According to ML-r²SCAN, the dilute limit of Co doping in hexagonal Ru [P6₃/mmc] has an enthalpy of dissolution of the solute from its elemental form of 0.57 eV.

According to ML-HSEsol, monoclinic Cs₂K₂Rb₂SbAs [C2] (remark: without LO-TO splitting) has a highest phonon wavenumber at q = 0 (without LO–TO splitting) of 143 1/cm.

At the ML-r²SCAN level, monoclinic Sc₃Rh₄B₂ [P2/m] shows a bulk elastic modulus of 177 GPa.

According to ML-HSE, monoclinic Ca₂P₂O₇ [C2/m] has an estimated band gap of 7.20 eV.

At the ML-r2SCAN with HSE06's shift level, a-Hf₀.₄₉Zr₀.₂₆Si₀.₁₄Ba₀.₁₁O₁.₈₉ (remark: a learned potential made the glass; this method failed a lab check) shows an estimated Tauc band gap of 5.45 eV.

At the ML-r2SCAN+rVV10 level, a (001)-oriented surface of tetragonal CdMoTeO₆ [P4̄2₁m] shows an ionization potential (IP) of 8.20 eV.

According to ML-HSE, Mg_Al in tetragonal InAlSb₂ [P4̄m2] (remark: further charges may be stable) has an ε(0/−) − Ev of 0.03 eV.

According to ML-r²SCAN, neutral V_Zr in trigonal ZrNbCo₄ [P3̄m1] (μ_Zr at the Zr-rich limit) has a formation enthalpy of 2.86 eV.

According to ML-r2SCAN+rVV10, RhSbSe3 [Pnma] has a bulk elastic modulus of 48.9 GPa.

At the ML-r²SCAN level, orthorhombic RbNa₂Gd₃Sn₃O₁₂ [Pnma] shows an electron band mass of 0.45 mₑ.

At the ML-r²SCAN level, a (112̄6)-oriented surface of rhombohedral CaNiCu₂ [R3m] shows a work function φ of 3.45 eV.

According to ML-HSE, trigonal Mg₆In₂Sb₃N₃ [P3̄1m] has an estimated band gap of 0.00 eV.

According to ML-r2SCAN+rVV10 with HSE06 band edges, Cu on Mg's site in Mg15BeTl2S17 [P-3m1] (remark: further charges may be stable) has an ε(+/0) − Ev of 0.11 eV.

According to ML-r²SCAN, CsLiCrS4 [P21/c] has a static k value of 7.4.

At the ML-r²SCAN level, orthorhombic Cu₃InO₆ [Pmmn] shows an estimated band gap of 0.37 eV.

At the ML-r2SCAN+rVV10 level, monoclinic La₂Sm₃Mn₂Al₂S₁₃ [Cm] shows a G-modulus of 30.8 GPa.

According to ML-r2SCAN with HSE06 band edges, La_Ba in monoclinic Ba₂CuGaS₄ [P2₁/m] (remark: further charges may be stable) has an ε(+/0) − Ev of 2.25 eV.

According to ML-r²SCAN, tetragonal GaAsS₄ [I4̄] has a G-modulus of 16.1 GPa.

According to ML-r2SCAN+rVV10, GaSiPS [P1] has a bulk elastic modulus of 50.0 GPa.

According to ML-r2SCAN+rVV10, the (110) surface of Lu3Ir5 [Cmcm] has a work function φ of 3.97 eV.

At the ML-r2SCAN+rVV10 level, monoclinic Mg₃HfP₃ [P2₁/c] shows a plasma frequency of 2.20 eV.

At the ML-r2SCAN+rVV10 level, a-HfLaOxNy (Hf:La = 86:14, O:N = 86:14) (remark: a learned potential made the glass) shows a formation energy of -3.45 eV/atom.

According to ML-r2SCAN, quasi-harmonic to first order, hexagonal YMnCo₂B₂ [P6/mmm] has a r²SCAN orientation-averaged coefficient of linear thermal expansion at room temperature of 9.0 10⁻⁶/K.

At the ML-HSE level, Mg4Te3Se [P-43m] shows an electronic dielectric constant of 4.83.

At the ML-r²SCAN level, trigonal TmTaTi₃Au₃C₄ [P3̄m1] shows a G-modulus of 81 GPa.

At the ML-r2SCAN with HSE06 band edges level, Ni_Ta in orthorhombic Ta₂Pd₃Se₈ [Pbam] (remark: further charges may be stable) shows an ε(+/0) − Ev of 0.42 eV.

At the ML-r²SCAN level, the (11-22) surface of Sb10Pd2Rh3 [P312] shows a γ_surf of 0.85 J m-2.

According to ML-r2SCAN+rVV10, HoRh(110) (Pm3̄m) with a Mg₂NF(001) (I4₁/amd) overlayer (remark: this method failed a lab check) has a work of separation W_sep of 1.44 J m-2.

At the ML-r2SCAN+rVV10 level, Ba3MgTe2S3 [P63/m] shows a G-modulus of 15.2 GPa.

According to ML-r2SCAN+rVV10, a-HfOxNy (O:N = 41:59) (remark: a learned potential made the glass) has a Young's modulus of elasticity of 168 GPa.

At the ML-r2SCAN+D4 level, Zn2MnRu(P2O7)2 [P-1] shows a bulk elastic modulus of 109 GPa.

According to ML-r2SCAN+D3, a-Al₁₁As₄₈Se₁₉Te₂₂ (remark: a learned potential made the glass) has an estimated band gap (tail states excluded) of 1.32 eV.